Surrogate-model predictions

| Crystal | Method | Remark | Work of separation [J/m²] |
|---|---|---|---|
| RuO2(110) (P42/mnm)/CsCl(110) (Pm-3m) | surrogate r2SCAN+rVV10 | this method failed a lab check: work of separation | 0.68 |
| P4/nmm BaHBr(001) on P42/mnm ZnSb2O6(100) | surrogate r2SCAN+rVV10 | - | 0.78 |
| SrMg(111) (Pm-3m)/OsP2(001) (Pnnm) | surrogate r2SCAN+rVV10 | this method failed a lab check: work of separation | 2.82 |
| P6/mmm SrAg5(0001) on R-3m Ba3P2O8(0001) | surrogate r2SCAN+rVV10 | this method failed a lab check: work of separation | 0.65 |
| WSi2(110) (I4/mmm)/ZrN(100) (Fm-3m) | surrogate r2SCAN+rVV10 | - | 2.5 |
| P-3m1 Cs2PtC2(10-10) on P21/c Mg3P2O8(011) | surrogate r2SCAN+rVV10 | - | 0.29 |
| BeSiN2(100) (Pna21)/GeS(100) (Pnma) | surrogate r2SCAN+rVV10 | - | 1.25 |
| Fm-3m Co2MnAl(110) on Fm-3m Co2FeAl(110) | surrogate r2SCAN+rVV10 | - | 5.62 |
| P63/mmc Cd(0001) on Fd-3m LaRu2(111) | surrogate r2SCAN+rVV10 | - | 1.98 |
| Cu6Sn5(100) (C2/c)/Mo3Te4(01-12) (R-3) | surrogate r2SCAN+rVV10 | - | 0.94 |
| W2B(211) (I4/mcm)/Fe(110) (Im-3m) | surrogate r2SCAN+rVV10 | - | 5.64 |
| LuN(100) (Fm-3m)/SiO2(001) (I-42d) | surrogate r2SCAN+rVV10 | - | 2.93 |
| Ca(111) on TaSi2(0001) (C40 structure) | surrogate r2SCAN+rVV10 | this method has passed no lab check, and failed one on pairs that react | 2.41 |
| SrY2O4(001) (Pnma)/LuN(100) (Fm-3m) | surrogate r2SCAN+rVV10 | - | 2.05 |
| CsHgF3(100) (Pm-3m)/MgAl2Se4(0001) (R-3m) | surrogate r2SCAN+rVV10 | - | 0.38 |
| CuAu(101) coating on O-ended delafossite-type PtCoO2(0001) | surrogate r2SCAN+rVV10 | this method has passed no lab check, and failed one on pairs that react | 2.64 |
| P63/mmc Hf2S(10-12) on Fm-3m SrTe(100) | surrogate r2SCAN+rVV10 | this method failed a lab check: work of separation | 1.09 |
| MgCu2(100) (Fd-3m)/ZnP2(001) (P43212) | surrogate r2SCAN+rVV10 | this method failed a lab check: work of separation | 1.82 |
| GaN(110) (F-43m)/BN(110) (F-43m) | surrogate r2SCAN+rVV10 | - | 0.96 |
| Pnma Ni2Si(100) on I4/mmm Ca4As2O(001) | surrogate r2SCAN+rVV10 | this method failed a lab check: work of separation | 1.98 |
| Pm-3m BaNbO3(100) on Fd-3m Ge(110) | surrogate r2SCAN+rVV10 | this method failed a lab check: work of separation | 1.31 |
| Pm-3m HoHg(110) on P63/m Nb3Te4(10-10) | surrogate r2SCAN+rVV10 | - | 1.79 |
| P4/mmm MnGa(001) on Pm-3m TaIr3(111) | surrogate r2SCAN+rVV10 | - | 4.71 |
| MoO2(100) (P42/mnm)/Ar(110) (Fm-3m) | surrogate r2SCAN+rVV10 | this method failed a lab check: work of separation | 0.17 |